Estimated by a model fitted to DFT

baddeleyite-type HfO$_2$, complex formed by a F interstitial and a K interstitial / estimated hybrid DFT (HSE06) / binding energy (positive if they attract) (Fermi level at mid-gap): 0.68 eV
rutile GeO$_2$, complex formed by a substitutional Sn impurity at the Ge site and a Be interstitial / ML-hybrid DFT (HSE06) / binding energy (positive if they attract) (between neutral defects): 0.05 eV
wurtzite GaN (P63mc), O on N's site next to interstitial Cr / estimated hybrid DFT (HSE06) / binding energy (positive if they attract) (Fermi level at mid-gap): -0.58 eV
rhombohedral LaAlO$_3$, complex formed by a substitutional In impurity at the Al site and a substitutional Zn impurity at the La site / ML-estimated hybrid DFT (HSE06) / binding energy (positive if they attract) (In_Al(+1) + Zn_La(+1) → In_Al–Zn_La(+2)): 0.44 eV
4H-SiC, complex formed by a substitutional Sc impurity at the Si site and a substitutional Zn impurity at the Si site / ML-estimated hybrid DFT (HSE06) / binding energy (positive if they attract) (between neutral defects): 0.36 eV
α-Al2O3 (R-3c), B on Al's site next to Hf on Al's site / surrogate hybrid DFT (HSE06) / binding energy (positive if they attract) (B_Al(+1) + Hf_Al(+1) → B_Al–Hf_Al(+2)): 0.15 eV
diamond cubic Si, complex formed by a substitutional B dopant and a Li interstitial / ML-estimated hybrid DFT (HSE06) / binding energy (positive if they attract) (B_Si(-1) + Li_i(+1) → B_Si–Li_i(0)): 0.34 eV
HfZrO$_4$ (Pc, No. 7), complex formed by a substitutional Cu impurity at the Hf site and a Cr interstitial, atomically ordered alloy / surrogate hybrid DFT (HSE06) / binding energy (positive if they attract) (Cu_Hf(-3) + Cr_i(-1) → Cu_Hf–Cr_i(-4)): 0.4 eV
monoclinic ZrO$_2$ (P2$_1$/c, No. 14), complex formed by a Cu interstitial and a Mn interstitial / estimated hybrid DFT (HSE06) / binding energy (positive if they attract) (Fermi level at the host's own trapped hole's level): -1.37 eV
InGaZnO$_4$ (P2/m, No. 10), complex formed by a substitutional B impurity at the Zn site and a F interstitial, atomically ordered alloy / ML-estimated hybrid DFT (HSE06) / binding energy (positive if they attract) (between neutral defects): 2.91 eV